Surrogate-model predictions

At the ML-estimated r2SCAN+rVV10 level, Pm-3m LaCd (110) on Pnma LaGaO3 (110) (remark: this method failed a lab check: work of separation) shows an ideal work of separation of 2.07 J m⁻².
According to ML-estimated r2SCAN+rVV10, Fm-3m Co2MnGe(110) on P63/mmc Ti3Al(0001) has an ideal work of separation of 4.61 J m⁻².
According to ML-estimated r2SCAN+rVV10, the interface between Re (0001) and corundum-structured In2O3 (11−20) (remark: this method failed a lab check: a work of adhesion's change between two substrates) has an ideal work of separation of 2.46 J m⁻².
At the ML-estimated r2SCAN+rVV10 level, P4/nmm Bi2OS2 (001) on Pnnm InS (100) shows an ideal work of separation of 0.25 J m⁻².
According to ML-estimated r2SCAN+rVV10, the interface between AgMg (110) and Nb2O5 (100) (remark: this method failed a lab check: a work of adhesion's change between two substrates) has an ideal work of separation of 1.35 J m⁻².
At the ML-estimated r2SCAN+rVV10 level, Fd-3m NdPt2 (110) on R32 Ni3S2 (10-11) shows an ideal work of separation of 2.07 J m⁻².
At the ML-estimated r2SCAN+rVV10 level, Imma BaPbO3 (110) on 4H SiC (0001)B shows an ideal work of separation of 3.46 J m⁻².
According to ML-estimated r2SCAN+rVV10, Pm-3m YZn (111) on F-43m BN (111)B (remark: this method failed a lab check: work of separation) has an ideal work of separation of 3.72 J m⁻².
According to ML-estimated r2SCAN+rVV10, Fm-3m Ca(111) on R-3c CaCO3(0001) (remark: this method failed a lab check: work of separation) has an ideal work of separation of 0.88 J m⁻².
At the ML-estimated r2SCAN+rVV10 level, Fm-3m LaTe (100) on Fm-3m RbI (100) (remark: this method failed a lab check: work of separation) shows an ideal work of separation of 0.27 J m⁻².
According to ML-estimated r2SCAN+rVV10, Ni(111) on B-ended ScB2(0001) (aluminium diboride structure) (remark: this method has passed no lab check, and failed one on pairs that react) has an ideal work of separation of 5.41 J m⁻².
According to ML-estimated r2SCAN+rVV10, Fm-3m ErSb (100) on Cc Cu2GeS3 (010) (remark: this method failed a lab check: work of separation) has an ideal work of separation of 0.91 J m⁻².
According to ML-estimated r2SCAN+rVV10, Pd(001) on NbC(110) (rock salt structure) (remark: this method has passed no lab check, and failed one on pairs that react) has an ideal work of separation of 4.11 J m⁻².
At the ML-estimated r2SCAN+rVV10 level, P63/mmc CrSb(10-10) on Pm-3m Ti3AlC(100) shows an ideal work of separation of 2.89 J m⁻².
At the ML-estimated r2SCAN+rVV10 level, Fm-3m CoSi2 (110) on P2_1/c Pt5Se4 (001) shows an ideal work of separation of 1.99 J m⁻².
At the ML-estimated r2SCAN+rVV10 level, R-3m TlSbTe2(0001) on Pnma MgB4(100) shows an ideal work of separation of 0.45 J m⁻².
According to ML-estimated r2SCAN+rVV10, Fm-3m ScS (100) on P6_3/mmc Tl (10-10) has an ideal work of separation of 0.62 J m⁻².
At the ML-estimated r2SCAN+rVV10 level, Cmc21 Ge2ON2(100) on Pnma Ca2GeO4(010) shows an ideal work of separation of 2.73 J m⁻².
According to ML-estimated r2SCAN+rVV10, Fddd TiGe2(111) on P6/mmm MgB2(10-10) has an ideal work of separation of 2.33 J m⁻².
According to ML-estimated r2SCAN+rVV10, C2/m SrBi2O4(100) on F-43m AlSb(110) has an ideal work of separation of 0.89 J m⁻².
According to ML-estimated r2SCAN+rVV10, P4/nmm PbClF(001) on F-43m CdS(110) has an ideal work of separation of 0.4 J m⁻².
At the ML-estimated r2SCAN+rVV10 level, P3_221 SiO2 (10-11) on P-6m2 GaSe (0001) shows an ideal work of separation of 0.32 J m⁻².
At the ML-estimated r2SCAN+rVV10 level, Fd-3m LaMg2 (111) on P6_3/mmc Be (0001) shows an ideal work of separation of 2.49 J m⁻².
According to ML-estimated r2SCAN+rVV10, Pnnm PtGe2 (110) on Cmcm Fe3Al2Si4 (010) has an ideal work of separation of 2.43 J m⁻².